Machine-learning estimates, not calculations

According to ML-estimated HSE06, the first-neighbour pair formed by an interstitial N atom and Li occupying one Hf site in baddeleyite-type HfO2 (remark: shallow levels aren't counted) has a transition level below conduction band (-1/-2) of 2.69 eV.
According to ML-predicted HSE06, Si on C's site next to a vacancy of Si in 4H-SiC has an energy released by the reaction Si_C(0) + v_Si(-2) → Si_C–v_Si(-2) of 2.52 eV.
At the ML-predicted r2SCAN level, Ti migration by the interstitial mechanism in Si in Fd-3m (diamond-cubic, charge -1) shows a hopping barrier for long-range diffusion of 1.74 eV.
According to ML-HSE06, the Si_Ga substitutional defect immediately neighbouring a single In atom replacing Ga in zinc-blende GaAs in F-43m has a charge-neutral pair binding energy of 0.02 eV.
At the ML-predicted HSE06 level, a nearest-neighbor pair of a Na interstitial and C substituting for Ge in diamond-cubic Ge in Fd-3m shows a Fermi-level-dependent binding energy at mid-gap of -0.13 eV.
According to surrogate HSE06, one Ta atom in place of a host Zr atom adjacent to B on the Zr sublattice in monoclinic ZrO2 has a binding energy for all-neutral constituents of 3.96 eV.